ML-r²SCAN predicts that a solid solution of potassium in silver at a temperature of 700 K has a free energy of segregation to grain boundaries of -0.80 eV.
ML-r2SCAN+rVV10 with HSE06 band edges gives a cubic TiIr3(100)/CdSb-type zinc monoarsenide (010) stack (remark: this method failed a lab check) an electron barrier of 0.75 eV.
ML-r²SCAN predicts that the MgZn4Sn(110) surface in F-43m, cubic has a surface energy of 0.52 J/m2.
ML-r2SCAN+rVV10 predicts that a-SiO2-MgO-GeO2 (molar ratio 55:37:8) (remark: a learned potential made the glass) has a Young's modulus of 84 GPa.
ML-r²SCAN gives CrRh6In5 in Cmmm, orthorhombic a bulk modulus of 173 GPa.
ML-r²SCAN predicts that BaSrTcO5 in Pnma has a predicted band gap of 0.00 eV.
ML-r²SCAN predicts that Na2RhH5 in Pnma, orthorhombic has a shear modulus of 19.2 GPa.
ML-r2SCAN with HSE06 band edges gives a Ge substitutional on O (Ge(O)) in BPO4 in I-4, tetragonal (remark: further charges may be stable) a transition level above valence band (+1/0) of 3.69 eV.
ML-r²SCAN gives CoZn13 on 4H-SiC(0001) an interface energy of 1.67 J/m².
ML-r2SCAN+rVV10 gives La4Sb2Cl5 in Immm, orthorhombic a shear modulus of 20.8 GPa.
ML-r²SCAN predicts that Ti3SiC2 on BP(110) has an interface energy of -0.32 J/m².
ML-r²SCAN predicts that Li2SrCr2Se5 in P3, trigonal (remark: without LO-TO splitting) has a top optical phonon of 361 cm-1.
ML-r²SCAN gives a-SiO2-BaO-B2O3 (molar ratio 72.5:23.8:3.6) (remark: a learned potential made the glass) a static dielectric constant of 6.76.
ML-r2SCAN+rVV10 predicts that monolayer MoSSe (S side down) on MoSi2(110) has a unrelaxed work of separation of 1.01 J/m².
ML-HSE06 + spin-orbit coupling gives the junction between InxGa1−xAs (x = 0.375) and InxGa1−xP (x = 0.875), strained to GaAs (001) (remark: this method failed a lab check) an electron barrier from the first layer into the second of 0.21 eV.
ML-r²SCAN predicts that amorphous SiO2/HfO2 with an oxide layer of 75% Gd and 25% Ga (remark: a learned potential made the glass; this method failed a lab check; the HfO2 is largely crystalline) has a threshold shift of -0.345 V.
ML-r2SCAN with HSE06 band edges predicts that c-BN(001) contacted by divanadium carbide (remark: this method failed a lab check) has an electron barrier of 3.04 eV.
ML-r²SCAN gives the NiCu3Zn2(110) surface in P4_12_12, tetragonal a surface energy of 1.60 J/m2.
ML-r2SCAN+rVV10 predicts that CdInPTe in R3m, rhombohedral has a predicted band gap of 0.41 eV.
ML-r²SCAN predicts that the Al7Au(211) surface in Fm-3m, cubic has a surface energy of 0.99 J/m2.
ML-r2SCAN+rVV10 gives a-As39Se36La25 (remark: a learned potential made the glass) a Young's modulus of 36.9 GPa.
ML-HSE predicts that amorphous Ge38Si10Te32Se20 (remark: a learned potential made the glass) has a predicted gap without tail states of 1.53 eV.
ML-r²SCAN predicts that the (010) surface of La2SiO4Se in Pbcm has an ionization energy of 5.30 eV.
ML-r²SCAN predicts that La9Si2GeH6 in P6_3/mmc, hexagonal has a plasma frequency of 1.69 eV.
ML-r2SCAN+rVV10 with HSE06 band edges gives a cubic cobalt disilicide (111)/tetragonal BaCu2O2(112) stack (remark: this method failed a lab check) an electron barrier of 0.94 eV.
ML-r2SCAN with HSE06 band edges gives Cs on Ba's site in BaSO4 in Pnma (in the growth that favours it most) (remark: further charges may be stable) a formation energy with Fermi level in mid gap of -1.24 eV.
ML-r2SCAN with HSE06 band edges gives a H interstitial (H(i)) in ZnTiO3 in R3c, rhombohedral (remark: further charges may be stable) a transition level above valence band (+1/0) of 3.82 eV.
ML-r²SCAN predicts that Hf3Ta2Si3Pd3W2 in P1, triclinic has an energy of formation of -0.58 eV/atom.
ML-r2SCAN+rVV10 with HSE06 band edges predicts that a cubic tantalum carbide (100)/orthorhombic SrCaGe(100) stack (remark: this method failed a lab check) has an electron barrier of 0.73 eV.
ML-r²SCAN gives Hf2Pt9Ga in P4/mmm, tetragonal a plasma frequency of 2.72 eV.
ML-r2SCAN+rVV10 with HSE06 band edges predicts that hexagonal thallium indium disulfide (10-10) on orthorhombic potassium triselenide (010) has a valence offset (film less substrate) of 0.26 eV.
ML-r2SCAN+rVV10 predicts that CdSb14H16N2O6 in Pc, monoclinic has a hole mass of 0.72 m_e.